Output of a DFT surrogate:

We ran ML-r2SCAN with HSE06 band edges on a magnesium-site vacancy (VMg) in orthorhombic ordered Mg0.75Zn0.25O (Pmmm, orthorhombic) (in the growth that favours it most) (remark: further charges may be stable) and found that its formation energy with Fermi level in mid gap is 0.57 eV.